# Approximate values from a learned model for materials that may not exist

According to ML-r2SCAN+rVV10, the (100) ordered Hg0.5Zn0.5S surface [Pna21] has an isotropic surface stress f (tensile positive) of 0.1 N/m.
According to ML-r2SCAN meta-GGA, the (101) surface of NbNiPt2 [Pnma] has an isotropic surface stress f (tensile positive) of 1.7 N/m.
At the ML-r2SCAN meta-GGA level, the (010) Cd3LuAlO6 surface [P-1] shows an isotropic surface stress f (tensile positive) of 0.7 N/m.
According to ML-r2SCAN+rVV10, the (110) Cu2Th3S7 surface [P1] has an isotropic surface stress f (tensile positive) of 0.5 N/m.
According to ML-r2SCAN meta-GGA, the (11-1) surface of Nb5Se8 [C2/m] has an isotropic surface stress f (tensile positive) of 0.6 N/m.
At the ML-r2SCAN meta-GGA level, the (111) Y2Ru4IrB4 surface [Fmmm] shows an isotropic surface stress f (tensile positive) of 1.5 N/m.
According to ML-r2SCAN meta-GGA, the (101) AgAuTe2 surface [P4/mmm] has an isotropic surface stress f (tensile positive) of 0.6 N/m.
At the ML-r2SCAN meta-GGA level, the (10-11) AgLaO2 surface [P63/mmc] shows an isotropic surface stress f (tensile positive) of 0.0 N/m.
According to ML-r2SCAN+rVV10, the (001) Ag2GeTe3 surface [P21/c] has an isotropic surface stress f (tensile positive) of 0.1 N/m.
According to ML-r2SCAN meta-GGA, the (001) nickel digermanide surface [C2/m] has an isotropic surface stress f (tensile positive) of 1.3 N/m.
At the ML-r2SCAN meta-GGA level, the (110) Ca2TaN3 surface [C2/c] shows an isotropic surface stress f (tensile positive) of 0.5 N/m.
According to ML-r2SCAN meta-GGA, the (110) Zr2Ni2Si surface [P4/mbm] has an isotropic surface stress f (tensile positive) of 1.8 N/m.